ML estimates for known or invented materials (not first-principles results):

When amorphous 34.2In2O3-40.3SnO2-18.8TeO2-6.7WO3 (mol%) is calculated with ML-r2SCAN with HSE06's shift (remark: a learned potential made the glass; this method failed a lab check), the predicted optical band gap Eg from the Tauc plot is 2.82 eV.
We ran ML-r2SCAN with HSE06's shift on amorphous Si72Ni22Mg6 oxynitride with 72% N (remark: a learned potential made the glass; this method failed a lab check) and found that its predicted optical band gap Eg from the Tauc plot is 3.80 eV.
We ran ML-r2SCAN with HSE06's shift on a-Sb5Ge8Te87 (remark: a learned potential made the glass; this method failed a lab check) and found that its predicted optical band gap Eg from the Tauc plot is 0.50 eV.
We ran ML-r2SCAN with HSE06's shift on a-In14Ge7Te48Se31 (remark: a learned potential made the glass; this method failed a lab check) and found that its predicted optical band gap Eg from the Tauc plot is 0.79 eV.
We ran ML-r2SCAN with HSE06's shift on amorphous Si92Ta8 oxynitride with 25% N (remark: a learned potential made the glass; this method failed a lab check) and found that its predicted optical band gap Eg from the Tauc plot is 4.35 eV.
When amorphous 42.8TeO2-31.4PbO-15.7Bi2O3-10.1Al2O3 (mol%) is calculated with ML-r2SCAN with HSE06's shift (remark: a learned potential made the glass; this method failed a lab check), the predicted optical band gap Eg from the Tauc plot is 3.46 eV.
When amorphous 78.9SiO2-8.1K2O-13SrO (mol%) is calculated with ML-r2SCAN with HSE06's shift (remark: a learned potential made the glass; this method failed a lab check), the predicted optical band gap Eg from the Tauc plot is 6.35 eV.
We ran ML-r2SCAN with HSE06's shift on amorphous 58MgO-42ZrO2 (mol%) (remark: a learned potential made the glass; this method failed a lab check) and found that its predicted optical band gap Eg from the Tauc plot is 5.30 eV.
When amorphous 38.9Al2O3-61.1MgO (mol%) is calculated with ML-r2SCAN with HSE06's shift (remark: a learned potential made the glass; this method failed a lab check), the predicted optical band gap Eg from the Tauc plot is 4.90 eV.
We ran ML-r2SCAN with HSE06's shift on amorphous 46SnO2-32GeO2-22WO3 (mol%) (remark: a learned potential made the glass; this method failed a lab check) and found that its predicted optical band gap Eg from the Tauc plot is 3.73 eV.
When amorphous 35.1Nb2O5-51.4ZrO2-13.5MgO (mol%) is calculated with ML-r2SCAN with HSE06's shift (remark: a learned potential made the glass; this method failed a lab check), the predicted optical band gap Eg from the Tauc plot is 4.33 eV.
We ran ML-r2SCAN with HSE06's shift on amorphous 90.7ZrO2-9.3Al2O3 (mol%) (remark: a learned potential made the glass; this method failed a lab check) and found that its predicted optical band gap Eg from the Tauc plot is 5.16 eV.
When a-Ge71S29 is calculated with ML-r2SCAN with HSE06's shift (remark: a learned potential made the glass; this method failed a lab check), the predicted optical band gap Eg from the Tauc plot is 0.50 eV.
We ran ML-r2SCAN with HSE06's shift on amorphous 45GeO2-18.3Al2O3-36.7BaO (mol%) (remark: a learned potential made the glass; this method failed a lab check) and found that its predicted optical band gap Eg from the Tauc plot is 4.89 eV.
When amorphous 73.4SiO2-26.6P2O5 (mol%) is calculated with ML-r2SCAN with HSE06's shift (remark: a learned potential made the glass; this method failed a lab check), the predicted optical band gap Eg from the Tauc plot is 7.67 eV.
We ran ML-r2SCAN with HSE06's shift on a-As19Ti14Te24Se43 (remark: a learned potential made the glass; this method failed a lab check) and found that its predicted optical band gap Eg from the Tauc plot is 1.11 eV.
We ran ML-r2SCAN with HSE06's shift on amorphous Hf51Zr38La11 oxide (remark: a learned potential made the glass; this method failed a lab check) and found that its predicted optical band gap Eg from the Tauc plot is 5.27 eV.
When amorphous 89.1HfO2-8.7Al2O3-2.2ZrO2 (mol%) is calculated with ML-r2SCAN with HSE06's shift (remark: a learned potential made the glass; this method failed a lab check), the predicted optical band gap Eg from the Tauc plot is 5.51 eV.
When a-Si0.74Ca0.26O0.567N0.782 is calculated with ML-r2SCAN with HSE06's shift (remark: a learned potential made the glass; this method failed a lab check), the predicted optical band gap Eg from the Tauc plot is 4.94 eV.
When amorphous 61BaO-27MgO-12SiO2 (mol%) is calculated with ML-r2SCAN with HSE06's shift (remark: a learned potential made the glass; this method failed a lab check), the predicted optical band gap Eg from the Tauc plot is 4.28 eV.
We ran ML-r2SCAN with HSE06's shift on a-Si0.74B0.14Al0.12O1.314N0.371 (remark: a learned potential made the glass; this method failed a lab check) and found that its predicted optical band gap Eg from the Tauc plot is 5.83 eV.
We ran ML-r2SCAN with HSE06's shift on a-Sb46Bi8S29In17 (remark: a learned potential made the glass; this method failed a lab check) and found that its predicted optical band gap Eg from the Tauc plot is 0.32 eV.
When amorphous 58ZnO-42ZrO2 (mol%) is calculated with ML-r2SCAN with HSE06's shift (remark: a learned potential made the glass; this method failed a lab check), the predicted optical band gap Eg from the Tauc plot is 4.25 eV.
When a-Ge22Si13P4Se61 is calculated with ML-r2SCAN with HSE06's shift (remark: a learned potential made the glass; this method failed a lab check), the predicted optical band gap Eg from the Tauc plot is 1.64 eV.